Estimates for ideal, clean interfaces

crystal, method, remark, result
Fm-3m ZrN(100) on Pnma SrIn2O4(001), ML-predicted r²SCAN+rVV10, this method failed a lab check: work of separation, work per unit area to separate the interface into two free surfaces 2.02 J m-2
orthorhombic BaCO3 (101)/tetragonal Ga2AsP (001) [zincblende (100)] interface, ML-predicted r²SCAN+rVV10, -, work per unit area to separate the interface into two free surfaces 0.76 J m-2
cubic HoTl (100)/cubic La2Zr2O7 (110) interface, ML-predicted r²SCAN+rVV10, this method failed a lab check: work of separation, work per unit area to separate the interface into two free surfaces 1.45 J m-2
Pm-3m NiAl(110) on P63/mmc V2AlC(0001), ML-predicted r²SCAN+rVV10, -, work per unit area to separate the interface into two free surfaces 4.45 J m-2
cubic HoMg (100)/orthorhombic ScAlN2 (010) [wurtzite (10-10)] interface, ML-predicted r²SCAN+rVV10, this method failed a lab check: work of separation, work per unit area to separate the interface into two free surfaces 2.4 J m-2
cubic LiZn (111)/hexagonal Sr3GaN3 (0001) interface, ML-predicted r²SCAN+rVV10, this method failed a lab check: work of separation, work per unit area to separate the interface into two free surfaces 1.5 J m-2
orthorhombic CrB4 (100)/cubic CoSi (100) interface, ML-predicted r²SCAN+rVV10, -, work per unit area to separate the interface into two free surfaces 4.02 J m-2
orthorhombic Cu2GeTe3 (010)/cubic BaSnO3 (100) interface, ML-predicted r²SCAN+rVV10, this method failed a lab check: work of separation, work per unit area to separate the interface into two free surfaces 0.59 J m-2
hexagonal Re (10-11)/tetragonal SnO (001) interface, ML-predicted r²SCAN+rVV10, this method failed a lab check: work of separation, work per unit area to separate the interface into two free surfaces 1.75 J m-2
C2/m AlNbO4(001) on Pmc21 AlInN2(110) [wurtzite (10-10)], ML-predicted r²SCAN+rVV10, -, work per unit area to separate the interface into two free surfaces 1.67 J m-2
La(001) on B-ended TaB2(0001) (aluminium diboride structure), ML-predicted r²SCAN+rVV10, "this method has passed no lab check, and failed one on pairs that react", reversible work per unit area to separate the interface into two free surfaces 3.65 J m-2
P4/nmm Ta2Se(001) on P63/mmc TaS2(0001), ML-predicted r²SCAN+rVV10, -, work per unit area to separate the interface into two free surfaces 0.48 J m-2